* AgInZrS4 (P4122): ML-r2SCAN+rVV10 average electron effective mass 0.34 m0
* AuGeOsRu (No. 51): ML-r2SCAN modulus of elasticity in shear 70 GPa
* Sr2TlTaSe6 (Fm-3m): ML-DD-r2SCANH with spin-orbit coupling predicted energy band gap 0.41 eV
* STeZr (1 1 0) surface (No. 129): ML-r2SCAN+rVV10 workfunction 5.04 eV
* CoFeO<sub>6</sub>Sc<sub>2</sub> (No. 148): ML-r2SCAN+U average electron effective mass 5.1 m0
* Na4Ga5O10 (P-1), neutral Na vacancy, Na-rich: ML-r2SCAN+U formation enthalpy 4.31 eV
* Ba<sub>4</sub>NiPt (No. 15): ML-r2SCAN+rVV10 ΔE<sub>f</sub> -0.26 eV per atom
* AlSb<sub>2</sub>Ti<sub>3</sub> (No. 36): ML-r2SCAN predicted energy band gap 0.00 eV
* Ga<sub>2</sub>IrNi (No. 4): ML-HSE06 predicted energy band gap 0.00 eV
* amorphous La<sub>0.92</sub>Al<sub>0.06</sub>Hf<sub>0.02</sub>O<sub>1.51</sub>: ML-r2SCAN+rVV10 (remark: a learned potential made the glass) formation energy relative to the pure elements -3.65 eV per atom
* amorphous B-Si-N-H (23 at.% Si, 12 at.% N and 11 at.% H, balance B, ρ = 1.703 g/cm³): ML-r2SCAN+rVV10 (remark: a learned potential made the glass) E 90 GPa
* amorphous Ge<sub>0.24</sub>As<sub>0.33</sub>Se<sub>0.43</sub>: ML-r2SCAN (remark: a learned potential made the glass) ε(0) 12.1
* N<sub>2</sub>Y<sub>5</sub> (3 0 1) surface (No. 15): ML-r2SCAN+rVV10 workfunction 3.03 eV
* CdCu<sub>2</sub>GeSe<sub>2</sub>Te<sub>2</sub> (No. 5), Zn incorporated on the Cu sublattice (Zn<sub>Cu</sub>): ML-r2SCAN+rVV10 with HSE06 band edges (remark: further charges may be stable) ε(+/0) − E<sub>v</sub> 0.75 eV
* AuBa<sub>4</sub>CuSn<sub>2</sub> (No. 115): ML-r2SCAN predicted energy band gap 0.00 eV
* amorphous SiO2/HfO2 with an oxide layer of 75% Yb and 25% Nb: ML-r2SCAN (remark: a learned potential made the glass; this method failed a lab check; the HfO2 is largely crystalline) threshold-voltage change (ΔV<sub>TH</sub>) -0.135 V